Estimates, from a fitted model

# ML-estimated refractive index; ML-estimated total thermal conductivity [W/(m K)]; ML-estimated band gap energy [electron volts]; ML-estimated heat of formation [eV/atom]; ML-estimated static dielectric constant ε_s
MgC5IO5 is 1.62 3.07 4.1 -0.9 3.61
Al2Zn2Si2O9 is 1.69 4.16 6.5 -2.9 7.9
Zn2Tl2S3O12 is 1.72 1.21 5.1 -1.6 10.1
Al2As3H6V2NO11 is 1.81 1.93 2.7 -1.7 7.3
Co0.097Zn0.873Mg0.014Fe0.01Ca0.006SiO3 (#167) is 1.72 3.58 4.7 -2.6 8.2
Ca0.405Cu0.336Ba0.2564Eu0.0026F2 is 1.48 1.69 4.3 -3.4 7.9
In3GaSb4 is 3.97 6.2 0.25 -0.15 16.7
YTl6FeO6 is 2.69 0.96 1.6 -1.4 21.4